Machine-learning estimates, not calculations

h-BN (P63/mmc), 1NN complex of one Sc atom in place of a host B atom with the Ge-on-B substitution / ML-predicted HSE06 (remark: shallow levels aren't counted) / 0/-1 ionization level above the VBM: 3.32 eV
low quartz (SiO2), C_O substitutional defect immediately neighbouring the Re_Si substitutional defect / estimated HSE06 (remark: shallow levels aren't counted) / +1/0 level, VBM-referenced: 3.99 eV
bixbyite In2O3, Fe in place of one In atom next to an O atom at an interstitial site / surrogate HSE06 (remark: shallow levels aren't counted) / (0/-1) level measured from the valence band maximum: 2.35 eV
θ-Al2O3, Ga_Al substitutional defect and a single Cd atom replacing Al on neighbouring sites / estimated HSE06 (remark: shallow levels aren't counted) / (0/-1) level measured from the valence band maximum: 0.99 eV
wurtzite GaN (P63mc), As on the N site paired with interstitial O / ML-HSE06 (remark: shallow levels aren't counted) / +1/0 ionization level above the VBM: 0.98 eV
rutile TiO2 (P42/mnm), Li interstitial in the first coordination shell of an extra Cr atom between lattice sites / ML-predicted HSE06 (remark: shallow levels aren't counted) / ε(+4/+3) − E_V: 1.55 eV
C (Fd-3m), Ge at a site normally held by C immediately neighbouring one Cl atom in an interstitial position / ML-HSE06 (remark: shallow levels aren't counted) / +1/0 ionization level above the VBM: 2.88 eV
zinc-blende GaAs (F-43m), Ca atom occupying a Ga site next to P substituting for Ga / ML-predicted HSE06 (remark: shallow levels aren't counted) / +1/-1 thermodynamic level (from VBM): 1.12 eV
monoclinic HfO2, nearest-neighbor pair of rhenium on the hafnium site and a barium atom occupying a hafnium site / ML-estimated HSE06 (remark: shallow levels aren't counted) / thermodynamic +2/+1 level above the valence band: 0.72 eV
β-Ga2O3, Ca_Ga-Be_i pair / ML-predicted HSE06 (remark: shallow levels aren't counted) / +2/+1 level, VBM-referenced: 0.18 eV
diamond cubic Si (Fd-3m), single Cu interstitial directly beside the As-on-Si substitution / ML-HSE06 (remark: shallow levels aren't counted) / +1/0 charge-state transition energy above the VBM: 0.76 eV
2H-WSe2, Na on W's site next to a vacancy of W / ML-estimated HSE06 (remark: shallow levels aren't counted) / transition level above valence band (0/-1): 0.31 eV
4H-SiC, interstitial K atom with the Cl_i defect as its nearest neighbour / ML-HSE06 (remark: shallow levels aren't counted) / position of the +2/0 level above the VBM: 1.94 eV
InGaZnO4 (P2/m), complex of the H_i defect and P at a site normally held by In at nearest-neighbour separation, an ordered alloy / ML-estimated HSE06 (remark: shallow levels aren't counted) / position of the +3/+1 level above the VBM: 2.26 eV
β-Si3N4, substitutional tellurium on the nitrogen sublattice next to zirconium at a silicon site / estimated HSE06 (remark: shallow levels aren't counted) / +3/+2 level, VBM-referenced: 0.31 eV
bixbyite Sc2O3, substitutional Zr on the Sc sublattice beside a Sn_Sc substitution / ML-HSE06 (remark: shallow levels aren't counted) / 0/-2 charge-state transition energy above the VBM: 5.36 eV
2H-MoS2, Zr at a site normally held by Mo and Sr occupying one Mo site on neighbouring sites / ML-predicted HSE06 (remark: shallow levels aren't counted) / transition level above valence band (0/-1): 0.1 eV
orthorhombic Si2N2O, B on Si's site next to Hf on Si's site / estimated HSE06 (remark: shallow levels aren't counted) / -1/-3 level, VBM-referenced: 6.43 eV
wurtzite AlN, Zn on Al's site next to interstitial Li / ML-HSE06 (remark: shallow levels aren't counted) / +1/0 level, VBM-referenced: 0.29 eV
monoclinic ZrO2, single Sc atom replacing Zr paired with an extra Zr atom between lattice sites at nearest-neighbour distance / surrogate HSE06 (remark: shallow levels aren't counted) / transition level for 0/-1 relative to the VBM: 4.72 eV
zircon, ZrSiO4, N-on-O substitution adjacent to a single Zn atom replacing Zr / surrogate HSE06 (remark: shallow levels aren't counted) / transition level for +2/+1 relative to the VBM: 1.82 eV
fluorite CeO2, interstitial Co next to interstitial Co / surrogate HSE06 (remark: shallow levels aren't counted) / thermodynamic +5/+4 level above the valence band: 1.16 eV
rutile GeO2, single Na interstitial in the first coordination shell of Be at a site normally held by Ge / ML-predicted HSE06 (remark: shallow levels aren't counted) / location of ε(+1/0) above the valence band edge: 0.45 eV
ZnTe (F-43m), W on Zn's site next to interstitial vanadium (V, which isn't a vacancy) / ML-estimated HSE06 (remark: shallow levels aren't counted) / transition level above valence band (+2/+1): 0.43 eV
wurtzite ZnO (P63mc), lutetium replacing a zinc atom beside silver substituting for zinc / ML-HSE06 (remark: shallow levels aren't counted) / +1/0 thermodynamic level (from VBM): 0.73 eV
hexagonal La2O3 (P-3m1), C_La-I_O pair / ML-estimated HSE06 (remark: shallow levels aren't counted) / (-3/-4) level measured from the valence band maximum: 4.23 eV
tetragonal SrTiO3 (I4/mcm), complex of the C_i defect and B occupying one Sr site at nearest-neighbour separation / surrogate HSE06 (remark: shallow levels aren't counted) / transition level above valence band (+1/-1): 3.05 eV
bixbyite Y2O3, W_Y substitutional defect with one Li atom in place of a host Y atom as its nearest neighbour / ML-estimated HSE06 (remark: shallow levels aren't counted) / transition level for 0/-1 relative to the VBM: 3.53 eV